Rough figures, taken from calculations and perturbed at random

crystal & space group & system & functional & remark & result \\
\hline
wurtzite GaN & P63mc & S-on-N substitution directly beside Mn at a site normally held by Ga & approximate HSE06 & - & binding energy for Mn_Ga(+1) + S_N(+1) → Mn_Ga–S_N(+2) -0.11 eV \\
rutile SnO2 & P42/mnm & indium at a tin site next to a V_O vacancy & approximate HSE06 & - & complex binding energy with E_F at the conduction band's bottom 0.33 eV \\
zinc-blende CdTe & - & substitutional Cl on the Te sublattice next to a Ga atom occupying a Cd site & approximate HSE06 & - & binding energy (Fermi level at mid-gap) -0.7 eV \\
ZrSiO4 & I41/amd & Y on Zr's site next to Y on Zr's site & approximate HSE06 & - & complex binding energy for total charge -1 0.19 eV \\
α-quartz GeO2 & - & Y_Ge substitutional defect adjacent to one N atom in place of a host O atom & approximate HSE06 & N_O–Y_Ge(+3) can rearrange into a lower defect; N_O–Y_Ge(+3) may not be converged; N_O–Y_Ge can rearrange into a lower defect; a lower state of N_O–Y_Ge(+3) may be missing; the host may rearrange around N_O(+2); Y_Ge can rearrange into a lower defect; the host may rearrange around Y_Ge(+1) & binding energy of the +3 complex 2.34 eV \\
4H-SiC & - & Ge substituting for Si paired with Si replacing a C atom & approximate HSE06 & Ge_Si–Si_C(+1) can rearrange into a lower defect & complex binding energy, Ge_Si(0) + Si_C(+1) → Ge_Si–Si_C(+1) 0.04 eV \\
zincite (ZnO) & - & S on O's site next to a vacancy of O & approximate HSE06 & - & energy gain upon S_O(0) + v_O(+2) → S_O–v_O(+2) 0.29 eV \\
tetragonal SrTiO3 & I4/mcm & single H interstitial paired with Mg on the Ti sublattice at nearest-neighbour distance & approximate HSE06 & sensitive to the host's soft mode; the perfect host can distort, which the reference lacks; the host may rearrange around Mg_Ti–H_i(+1); the host may rearrange around Mg_Ti(0) & binding energy (Fermi level at the host's own trapped hole's level) 0.3 eV \\
2H-WS2 & - & complex of Mo in place of one W atom and the W vacancy & approximate HSE06 & Mo_W–v_W(-3) may not be converged; v_W(-3) may not be converged & binding energy (positive if they attract) (Fermi level at the conduction band's bottom) -0.07 eV \\
germanium & - & complex of Al on the Ge site and a H interstitial & approximate HSE06 & - & binding energy of the 0 complex 0.97 eV \\
zinc-blende GaP & - & Cd_Ga-V_Ga complex & approximate HSE06 & Cd_Ga–v_Ga can rearrange into a lower defect; v_Ga can rearrange into a lower defect & binding energy when E_F lies at the conduction band's bottom -0.84 eV \\
β-Si3N4 & - & 1NN complex of the C_N substitutional defect with one O atom in an interstitial position & approximate HSE06 & - & binding energy (positive if they attract) (C_N(-1) + O_i(0) → C_N–O_i(-1)) 2.26 eV \\
cubic AlAs & - & complex of C at an As site and a vacancy on the As site & approximate HSE06 & - & pair binding energy at total charge +2 1.1 eV \\
cuprite Cu2O & - & vacancy of Cu next to interstitial H & approximate HSE06 & the host may rearrange around v_Cu(0) & neutral complex dissociation energy 3.26 eV \\
low quartz (SiO2) & - & Mg on Si's site next to interstitial Cu & approximate HSE06 & Mg_Si–Cu_i can rearrange into a lower defect & fixed-charge binding energy for Mg_Si(-2) + Cu_i(+1) → Mg_Si–Cu_i(-1) 2.61 eV \\
monoclinic HfO2 & - & Lu_Hf-Li_i pair & approximate HSE06 & - & binding energy (positive if they attract) (Lu_Hf(-1) + Li_i(+1) → Lu_Hf–Li_i(0)) 0.06 eV \\